{"formula": "amorphous Hf40Zr37Sr23 oxynitride with 59% N", "xc": "ML-r2SCAN+rVV10", "remark": "a learned potential made the glass", "Young's modulus [GPa]": 115}
{"formula": "amorphous Si64B36 at 2.662 g/cm³", "xc": "ML-r2SCAN+rVV10", "remark": "a learned potential made the glass", "Young's modulus [GPa]": 168}
{"formula": "ThN", "sg": "C2/c", "case": "(100) surface", "xc": "ML-r2SCAN", "adsorption energy of OH by r2SCAN [eV]": -2.37}
{"formula": "Y3Ni8In", "sg": "R3m", "xc": "ML-r2SCAN", "estimated band gap [eV]": 0.00}